# Neural-network predictions for real and hypothetical materials

ML-r2SCAN+U run on rhombohedral Zn7Ni8CoO16 in R-3m, evaluated at temperature T = 300 K finished: lattice contribution to the thermal diffusivity = 3.22 mm²/s
ML-r2SCAN meta-GGA run on orthorhombic MnNi6Zn5 in Cmmm finished: imaginary part of the interband dielectric function at 3 eV = 9.7
ML-r2SCAN meta-GGA run on monoclinic Al3Cu3Pd3Pt in P21/m finished: spectral width of the hyperbolic regime = 0.000 eV
ML-r2SCAN meta-GGA run on rhombohedral Ca3C4N2 in R-3m finished: Fröhlich coupling constant α for electrons = 2.32